Estimates for ideal, clean interfaces

With surrogate r2SCAN+rVV10, we obtain for the monoclinic Ca3WO6(10-1)/tetragonal InGaP2(100) [zincblende (110)] interface a work of separation of 1.3 J/m².
Calculations on the cubic YbIn(111)/cubic ScAs(100) interface with surrogate r2SCAN+rVV10 yield a work of separation of 1.3 J/m².
Calculations on Na(110) in contact with Ni2Si(101) (Co2Si structure) with surrogate r2SCAN+rVV10 (remark: this method has passed no lab check, and failed one on pairs that react) yield a work of separation of 1.6 J/m².
With surrogate r2SCAN+rVV10, we obtain for the cubic Pd3Sn(111)/cubic CaS(100) interface (remark: this method failed a lab check: work of separation) a work of separation of 0.9 J/m².
Calculations on Pmmn RuB2(001) on P63/mmc PdTe(10-10) with surrogate r2SCAN+rVV10 yield a work of separation of 2.4 J/m².
Calculations on the hexagonal Zr5Al3C(0001)/cubic SrF2(111) interface with surrogate r2SCAN+rVV10 (remark: this method failed a lab check: work of separation) yield a work of separation of 0.8 J/m².
Calculations on the trigonal Ni2In3(0001)/trigonal CaZn2P2(0001) interface with surrogate r2SCAN+rVV10 (remark: this method failed a lab check: work of separation) yield a work of separation of 1.2 J/m².
With surrogate r2SCAN+rVV10, we obtain for the orthorhombic BaZnOS(110)/cubic ScPdSb(110) interface a work of separation of 1.6 J/m².
Calculations on the cubic Cr(100)/trigonal ZrTe2(0001) interface with surrogate r2SCAN+rVV10 yield a work of separation of 1 J/m².
With surrogate r2SCAN+rVV10, we obtain for Pnma SrCaGe(100) on Fddd RuGa2(010) a work of separation of 1.7 J/m².
Calculations on the tetragonal In(110)/tetragonal Y2BiO2(101) interface with surrogate r2SCAN+rVV10 yield a work of separation of 0.9 J/m².
With surrogate r2SCAN+rVV10, we obtain for the rhombohedral PtCoO2(0001)/tetragonal YB4(001) interface a work of separation of 4.8 J/m².